A fitted model's guesses for possibly hypothetical materials (not calculations)

* KNaUSiO6 in P42/m: ML-DFT-r2SCAN net magnetization 0.000 μB/atom
* Sr3InAs3 in R3m: ML-r2SCAN shifted to the HSE06 gap threshold energy for direct absorption of 10 per micrometer 2.21 eV
* Am4Mg2O in I4/mmm: ML-DFT-r2SCAN absorptive part of the interband relative permittivity at 1 eV 29.9
* InTi5Rh6 in #71: ML-DFT-r2SCAN absorptive part of the interband relative permittivity at 2 eV 22.2
* Sr2ZnZrS5 in #36: ML-r2SCAN + spin-orbit coupling r²SCAN bandgap including SOC 1.23 eV
* Ca3CeFe4Sb12P4 in #204: ML-DFT-r2SCAN volume per atom 23.1 Å³/atom
* Ba2Ag3Ga4Ge in #115: ML-DFT-r2SCAN wavelength of the reflectance dip 450 nm
* Ta3NbB16Mo4 in #115: ML-DFT-r2SCAN hyperbolic window width 0.000 eV
* GaScTe3 in Cc: ML-r2SCAN+rVV10 and r2SCAN hydrostatic d coefficient magnitude 5.04 pC/N
* Ca2LaAlS5 in #36, at T = 300 K: ML-r2SCAN+rVV10 lattice thermal conductivity (kL) 1.50 W m⁻¹ K⁻¹
* BaRh6Si3B6O24F2 in P3m1: ML-DFT-r2SCAN k²_max (thickness-shear mode) 1.3 %
* CaBi4Si3O13 in #173: ML-DFT-r2SCAN elastic modulus c13 48 GPa